Output of a DFT surrogate for possibly hypothetical materials (not calculations):

When melt-quenched amorphous (Sc₂O₃)₀.₃₄₂(SrO)₀.₆₅₈ is calculated with ML-r2SCAN+rVV10 (remark: a learned potential made the glass), the density (d) is 4.12 g cm⁻³.

We ran ML-r2SCAN+rVV10 on melt-quenched amorphous (ZrO₂)₀.₈₃₁(HfO₂)₀.₁₄₄(Ta₂O₅)₀.₀₂₆ (remark: a learned potential made the glass) and found that its density (d) is 6.25 g cm⁻³.

When amorphous Ti64Si20Zr16 oxide is calculated with ML-r2SCAN+rVV10 (remark: a learned potential made the glass), the density (d) is 3.81 g cm⁻³.

We ran ML-r²SCAN on melt-quenched amorphous Ti₁₉La₁₂Si₆₉ (remark: a learned potential made the glass) and found that its density (d) is 4.46 g cm⁻³.

We ran ML-r2SCAN+rVV10 on melt-quenched amorphous (SiO₂)₀.₉₃(BaO)₀.₀₇ (remark: a learned potential made the glass) and found that its density (d) is 2.51 g cm⁻³.

When melt-quenched amorphous Ag₉Ge₅₀Te₄₁ is calculated with ML-r2SCAN+rVV10 (remark: a learned potential made the glass), the density (d) is 5.82 g cm⁻³.

When amorphous Al75Y20Nb5 oxide is calculated with ML-r2SCAN+rVV10 (remark: a learned potential made the glass), the density (d) is 3.78 g cm⁻³.

When melt-quenched amorphous (TiO₂)₀.₇₈₈(P₂O₅)₀.₁₂₇(Y₂O₃)₀.₀₆₁(La₂O₃)₀.₀₂₄ is calculated with ML-r2SCAN+rVV10 (remark: a learned potential made the glass), the density (d) is 3.81 g cm⁻³.

When amorphous Fe53P17As20Co10 is calculated with ML-r²SCAN (remark: a learned potential made the glass), the density (d) is 6.98 g cm⁻³.

When amorphous Ge28Se63Te9 is calculated with ML-r2SCAN+rVV10 (remark: a learned potential made the glass), the density (d) is 4.28 g cm⁻³.

When melt-quenched amorphous (ZnO)₀.₇₄₂(In₂O₃)₀.₁₇₆(Al₂O₃)₀.₀₈₂ is calculated with ML-r2SCAN+rVV10 (remark: a learned potential made the glass), the density (d) is 5.68 g cm⁻³.

We ran ML-r2SCAN+rVV10 on melt-quenched amorphous In₁₂Si₅₇Sb₃₁ (remark: a learned potential made the glass) and found that its density (d) is 4.69 g cm⁻³.